At the ML-r2SCAN level, Hg₂NbPt (Pmc2₁, No. 26) shows a plasma energy of 3.68 eV.
At the ML-r2SCAN level, Ir₄SnGa₂₄Mn₈ (P6̄m2, No. 187) shows a plasma energy of 2.42 eV.
According to ML-r²SCAN+rVV10, La₉Sr₃P₂O₈ (P2/m, No. 10) has a plasma energy of 2.12 eV.
According to ML-r2SCAN, VCr2Si (P42/mmc) has a plasma energy of 3.90 eV.
At the ML-r2SCAN level, Si5Ir6Zn (P2/m) shows a plasma energy of 5.53 eV.
According to ML-r2SCAN, Ga₉Sc₃Y₂ (C2/c, No. 15) has a plasma energy of 2.89 eV.
At the ML-r2SCAN level, Os₃Ge₇ (Im3̄m, No. 229) shows a plasma energy of 2.80 eV.
According to ML-r2SCAN, Ga₄Pd₂RuSc (R3̄m, No. 166) has a plasma energy of 4.33 eV.
At the ML-r2SCAN level, TaTi₅Ge₆ (Immm, No. 71) shows a plasma energy of 3.49 eV.
At the ML-r2SCAN level, In₂Al₃MnZr₂Sr₂ (P4mm, No. 99) shows a plasma energy of 2.80 eV.
According to ML-r2SCAN, Ga₂AgRu₄Cr (P4/mmm, No. 123) has a plasma energy of 3.91 eV.
According to ML-r2SCAN, Ir₂ZrHfCa (C2/m, No. 12) has a plasma energy of 2.84 eV.